SiO₂ with an Ir₃Nb metal gate / ML-DFT-r2SCAN (remark: a learned potential made the glass; this method failed a lab check) / gate electrode EWF: 4.53 eV
ZrO₂ with a largely disordered HfPb metal gate, interfacial oxygen 7 nm⁻² / ML-DFT-r2SCAN (remark: a learned potential made the glass; this method failed a lab check) / gate electrode EWF: 3.82 eV
Al₂O₃ with a Be₃Mo metal gate, interfacial oxygen 4.5 nm⁻² / ML-DFT-r2SCAN (remark: a learned potential made the glass; this method failed a lab check) / gate electrode EWF: 4.03 eV
HfO₂ with a Ta₃Co metal gate / ML-DFT-r2SCAN (remark: a learned potential made the glass; this method failed a lab check) / gate electrode EWF: 3.77 eV
ZrO₂ with a crystalline Al₃Pd metal gate / ML-DFT-r2SCAN (remark: a learned potential made the glass; this method failed a lab check) / gate electrode EWF: 3.59 eV
Al₂O₃ with a ReY metal gate / ML-DFT-r2SCAN (remark: a learned potential made the glass; this method failed a lab check) / gate electrode EWF: 3.34 eV
Al₂O₃ with a crystalline SbGa metal gate / ML-DFT-r2SCAN (remark: a learned potential made the glass; this method failed a lab check) / gate electrode EWF: 4.17 eV
ZrO₂ with a NbAl metal gate / ML-DFT-r2SCAN (remark: a learned potential made the glass; this method failed a lab check) / gate electrode EWF: 3.81 eV
ZrO₂ with a crystalline Mo₃AlN₄ metal gate / ML-DFT-r2SCAN (remark: a learned potential made the glass; this method failed a lab check) / gate electrode EWF: 3.73 eV
HfO₂ with a crystalline W₃HfC₄ metal gate / ML-DFT-r2SCAN (remark: a learned potential made the glass; this method failed a lab check) / gate electrode EWF: 4.04 eV
HfSiO₄ with an Al₃Au metal gate / ML-DFT-r2SCAN (remark: a learned potential made the glass; this method failed a lab check) / gate electrode EWF: 3.91 eV
Al₂O₃ with an OsPt metal gate / ML-DFT-r2SCAN (remark: a learned potential made the glass; this method failed a lab check) / gate electrode EWF: 5.09 eV
W3Hf on amorphous HfSiO4 / ML-DFT-r2SCAN (remark: a learned potential made the glass; this method failed a lab check) / gate electrode EWF: 4.05 eV
Al₂O₃ with a crystalline HfLa metal gate, interfacial oxygen 4.5 nm⁻² / ML-DFT-r2SCAN (remark: a learned potential made the glass; this method failed a lab check) / gate electrode EWF: 3.10 eV
Al₂O₃ with a TlY metal gate / ML-DFT-r2SCAN (remark: a learned potential made the glass; this method failed a lab check) / gate electrode EWF: 3.43 eV
Al₂O₃ with a Ba₃Lu metal gate, interfacial oxygen 7 nm⁻² / ML-DFT-r2SCAN (remark: a learned potential made the glass; this method failed a lab check) / gate electrode EWF: 3.13 eV
ZrO₂ with a Rh₃Mo metal gate / ML-DFT-r2SCAN (remark: a learned potential made the glass; this method failed a lab check) / gate electrode EWF: 4.53 eV
Al₂O₃ with a crystalline Ta₃V metal gate / ML-DFT-r2SCAN (remark: a learned potential made the glass; this method failed a lab check) / gate electrode EWF: 3.97 eV
SiO₂ with a CdAg metal gate / ML-DFT-r2SCAN (remark: a learned potential made the glass; this method failed a lab check) / gate electrode EWF: 3.88 eV
HfO₂ with a crystalline ScN metal gate / ML-DFT-r2SCAN (remark: a learned potential made the glass; this method failed a lab check) / gate electrode EWF: 4.07 eV
HfO₂ with a Hf₃Sb metal gate / ML-DFT-r2SCAN (remark: a learned potential made the glass; this method failed a lab check) / gate electrode EWF: 3.44 eV
largely disordered TlSr on amorphous ZrO2 / ML-DFT-r2SCAN (remark: a learned potential made the glass; this method failed a lab check) / gate electrode EWF: 3.51 eV
Al₂O₃ with a RhZn metal gate / ML-DFT-r2SCAN (remark: a learned potential made the glass; this method failed a lab check) / gate electrode EWF: 4.12 eV
HfSiO₄ with a crystalline MoTiC₂ metal gate, interfacial oxygen 4.5 nm⁻² / ML-DFT-r2SCAN (remark: a learned potential made the glass; this method failed a lab check) / gate electrode EWF: 4.30 eV
HfSiO₄ with a crystalline Mo₃Ni metal gate, interfacial oxygen 2 nm⁻² / ML-DFT-r2SCAN (remark: a learned potential made the glass; this method failed a lab check) / gate electrode EWF: 4.47 eV
HfO₂ with a CuRu metal gate / ML-DFT-r2SCAN (remark: a learned potential made the glass; this method failed a lab check) / gate electrode EWF: 4.14 eV
SiO₂ with a crystalline RuMo metal gate / ML-DFT-r2SCAN (remark: a learned potential made the glass; this method failed a lab check) / gate electrode EWF: 4.32 eV
SiO₂ with a HfPt metal gate / ML-DFT-r2SCAN (remark: a learned potential made the glass; this method failed a lab check) / gate electrode EWF: 3.87 eV
RhRu on amorphous ZrO2 with 4.5 O/nm² between them / ML-DFT-r2SCAN (remark: a learned potential made the glass; this method failed a lab check) / gate electrode EWF: 5.14 eV
largely disordered MoTl on amorphous HfO2 / ML-DFT-r2SCAN (remark: a learned potential made the glass; this method failed a lab check) / gate electrode EWF: 3.98 eV
Al₂O₃ with a Mo₃Bi metal gate / ML-DFT-r2SCAN (remark: a learned potential made the glass; this method failed a lab check) / gate electrode EWF: 4.20 eV
HfO₂ with a crystalline Hf₃TaN₄ metal gate, interfacial oxygen 4.5 nm⁻² / ML-DFT-r2SCAN (remark: a learned potential made the glass; this method failed a lab check) / gate electrode EWF: 3.97 eV